CaSi<sub>2</sub>S<sub>5</sub> (space group Fd-3m) by ML-HSE06 hybrid DFT → ε<sub>inf</sub> 4.36
orthorhombic RbO(001)/rhombohedral NiCl<sub>2</sub>(0001) heterostructure by ML-r²SCAN+rVV10 with HSE06 band edges → valence-band offset (RbO minus NiCl<sub>2</sub>) 2.27 eV
La<sub>2</sub>O<sub>2</sub>Te<sub>3</sub>I<sub>2</sub> (space group P-3m1) by ML-HSE06 hybrid DFT → predicted energy band gap 0.97 eV
amorphous In69Hf19Mg12 oxide by ML-r2SCAN meta-GGA (remark: a learned potential made the glass) → zero-frequency dielectric constant 16.6
K<sub>2</sub>InSi<sub>4</sub>O<sub>10</sub>(OH) (space group P2<sub>1</sub>/m) by ML-r2SCAN meta-GGA → electron band mass 0.53 m0
YGeAsO<sub>6</sub> (space group P312), neutral O vacancy, O-rich chemical potentials by ML-r2SCAN meta-GGA → formation energy E<sub>f</sub> 4.26 eV
Sr<sub>3</sub>ZrAgPb<sub>3</sub>O<sub>2</sub> (space group Pm-3m), (211) face by ML-r2SCAN meta-GGA → workfunction 2.86 eV
amorphous Si95Y5 oxide by ML-r²SCAN+rVV10 (remark: a learned potential made the glass) → gravimetric density 2.35 g cm⁻³